Estimates for ideal, clean interfaces

| compound | functional | remark | W_sep [J/m2] |
|---|---|---|---|
| Nb5B6(010) grown on cubic CdSe(110) | estimated r2SCAN+rVV10 | this method failed a lab check: work of separation | 2.3 |
| Fe4N(110) grown on Cu6Sn5(001) | estimated r2SCAN+rVV10 | - | 3.14 |
| Sr(0001) grown on YZn(100) | estimated r2SCAN+rVV10 | - | 1.69 |
| Fm-3m NiSi2(110) on Fm-3m Au(100) | estimated r2SCAN+rVV10 | - | 2.41 |
| FeNi3(100) grown on BaMg2Bi2(0001) | estimated r2SCAN+rVV10 | this method failed a lab check: work of separation | 1.84 |
| Zr3Te(110) grown on RuB2(110) | estimated r2SCAN+rVV10 | - | 4.81 |
| Fe3O4(100) grown on PdAs2(110) | estimated r2SCAN+rVV10 | - | 1.11 |
| P21/m TaSe3(10-1) on P63/mmc Ti3AlC2(0001) | estimated r2SCAN+rVV10 | - | 2.72 |